Task: estimate the ML-r2SCAN with HSE06's shift result for non-crystalline silicon tantalum germanium oxide (Ta/(Si+Ta+Ge) = 0.17, Ge/(Si+Ta+Ge) = 0.09) (remark: a learned potential made the glass; this method failed a lab check).
Answer: predicted optical band gap (Tauc) 5.63 eV

Q: What does ML-r2SCAN+rVV10 give for ThRaTl2Se4 [P2/m, monoclinic]?
A: The formation energy from the elements is -1.50 eV atom⁻¹.

Task: estimate the ML-r2SCAN with HSE06's shift result for amorphous Te59Y41 oxynitride with 50% N (remark: a learned potential made the glass; this method failed a lab check).
Answer: predicted optical band gap (Tauc) 2.70 eV

Q: What does ML-r2SCAN+rVV10 give for the 4H-structured SiC(11−20)–Ru(0001) interface (remark: this method failed a lab check)?
A: The ideal work of separation is 3.60 J/m².

Q: What does ML-r2SCAN+rVV10 give for monolayer MoSe2 contacted by CoSi2(110)?
A: The work of adhesion W_adh for rigid separation is 0.66 J/m².

Task: estimate the ML model of a dielectric-dependent hybrid + spin-orbit coupling result for the β-(InxGa1−x)2O3 (x = 0.25)–β-Ga2O3 heterointerface on a (−201) β-Ga2O3 substrate (remark: this method failed a lab check).
Answer: conduction-band edge of β-Ga2O3 above that of β-In0.5Ga1.5O3 0.17 eV

Task: estimate the ML-r2SCAN meta-GGA result for amorphous Hf43Te35Zr22 oxynitride with 22% N (remark: a learned potential made the glass).
Answer: static dielectric constant ε_0 21.2

Q: What does ML-r2SCAN meta-GGA give for MgNi9Pd2 [P4/mmm, tetragonal]?
A: The unscreened plasma frequency is 5.24 eV.

Q: What does ML-r2SCAN with HSE06's shift give for non-crystalline tin aluminum oxide (Al/(Sn+Al) = 0.36) (remark: a learned potential made the glass; this method failed a lab check)?
A: The predicted optical band gap (Tauc) is 2.80 eV.

Task: estimate the ML-r2SCAN meta-GGA result for amorphous Si51Li37Y12 oxide (remark: a learned potential made the glass).
Answer: static dielectric constant ε_0 7.20

Q: What does ML-r2SCAN meta-GGA give for Pd4SnEu5Nd2 [P2_1, monoclinic]?
A: The formation energy from the elements is -0.71 eV atom⁻¹.

Q: What does an ML model of a dielectric-dependent hybrid + spin-orbit coupling give for the LaScO3–BaTiO3 heterointerface on a (001) CaTiO3 substrate (remark: this method failed a lab check)?
A: The conduction-band edge of BaTiO3 above that of LaScO3 is -2.87 eV.

Task: estimate the ML-r2SCAN meta-GGA result for ZnPd2Sc6 [Immm, orthorhombic].
Answer: predicted energy gap 0.00 eV

Q: What does ML-r2SCAN meta-GGA give for Ni4WP16 [C2/c, monoclinic]?
A: The unscreened plasma frequency is 1.79 eV.

Task: estimate the ML-r2SCAN+rVV10 with HSE06 band edges result for monolayer GeS on AuIn2(111) (remark: this method failed a lab check).
Answer: n-SBH 0.87 eV

Task: estimate the ML-r2SCAN+rVV10 result for non-crystalline zinc silicon tungsten gallium oxide (Si/(Zn+Si+W+Ga) = 0.28, W/(Zn+Si+W+Ga) = 0.22, Ga/(Zn+Si+W+Ga) = 0.04) (remark: a learned potential made the glass).
Answer: formation energy -2.23 eV atom⁻¹